Estimated by a model fitted to DFT

ML-estimated HSE06 gives the zirconium–copper complex (Zr_Al–Cu_i) in corundum (Al2O3) a binding energy (Zr_Al^{-1} + Cu_i^{-1} → (Zr_Al-Cu_i)^{-2}, isolated defects minus complex) of 1.29 eV.

ML-predicted HSE06 gives the rhenium–sulfur complex (Re_Hf–S_O) in m-HfO2 a binding energy (Re_Hf^{+3} + S_O^{0} → (Re_Hf-S_O)^{+3}, isolated defects minus complex) of 0.61 eV.

ML-estimated HSE06 predicts that the germanium–tin complex (Ge_Si–Sn_C) in 4H-SiC in P6_3mc (remark: shallow levels aren't counted) has a (+2/+1) charge transition level above the VBM of 0.27 eV.